Estimated by a model fitted to DFT

crystal & functional & remark & work of interfacial separation [J/m^2] \\
\hline
film of cubic rhodium silicide (111) on rhombohedral NaTmS$_2$ (0001) & estimated r²SCAN+rVV10 & this method failed a lab check: work of separation & 1.14 \\
P6/mmm SrPd5(10-10) on Fm-3m LiBr(100) & estimated r²SCAN+rVV10 & this method failed a lab check: work of separation & 0.57 \\
Fm-3m Au(100) on Pm-3m ScAl3(100) & estimated r²SCAN+rVV10 & - & 3.45 \\
film of cubic NbIr$_3$ (100) on tetragonal molybdenum dioxide (100) & estimated r²SCAN+rVV10 & - & 2.97 \\